Estimated by a model fitted to DFT

- YSe(100) [Fm-3m] on top of Ti(0001) [P63/mmc]: ML-estimated r2SCAN+rVV10 W_sep 2.1 J/m2
- ErMg(100) [Pm-3m] on top of Cu3TaTe4(100) [P-43m]: ML-estimated r2SCAN+rVV10 (remark: this method failed a lab check: work of separation) W_sep 1.93 J/m2
- Fm-3m InTe(111) on Fd-3m SrPd2(111): ML-estimated r2SCAN+rVV10 W_sep 1.75 J/m2
- P63/mcm Ti5Si3(10-10) on P63/mmc Mg(10-11): ML-estimated r2SCAN+rVV10 W_sep 2.52 J/m2